# Output of a DFT surrogate

| crystal | symmetry | case | theory | remark | result |
|---|---|---|---|---|---|
| non-crystalline In$_{2}$O$_{3}$-ZnO-HfO$_{2}$ (34.8 mol% ZnO and 13.6 mol% HfO$_{2}$, balance In$_{2}$O$_{3}$) | - | - | ML-r²SCAN+rVV10 | a learned potential made the glass | modulus of elasticity in tension 109 GPa |
| monoclinic Rb$_{3}$BS$_{3}$ | No. 14 | (001) slab, from the bulk band edges | ML-HSE06 hybrid DFT | - | ionization potential 4.07 eV |
| a-Ni$_{52}$Fe$_{30}$B$_{18}$ | - | - | ML-r2SCAN meta-GGA | a learned potential made the glass | formation energy relative to the pure elements -0.02 eV/atom |
| SnSe2 | P-3m1 | As on Sn's site | ML-DD-RSH-CAM | further charges may be stable | (0/+1) defect level above the top of the valence band 0.78 eV |
| triclinic Zn$_{2}$CdAs$_{3}$F$_{15}$ | No. 2 | - | ML-r2SCAN meta-GGA | - | m$_{h}$ 6.9 m₀ |
| tetragonal BaTiO$_{3}$ (100) contacted by LuIr$_{2}$ (111) | - | - | ML-r²SCAN+rVV10 with HSE06 band edges | this method failed a lab check | E$_{c}$ − E$_{F}$ at the interface 0.15 eV |
| cubic TaFeAs (tantalum iron arsenide) | No. 216 | - | ML-r2SCAN meta-GGA | without LO-TO splitting | top zone-centre optical mode 297 1/cm |
| hexagonal BaHgIn intermetallic | No. 174 | (11$\bar{2}$0) slab | ML-r2SCAN meta-GGA | - | electron work function 2.90 eV |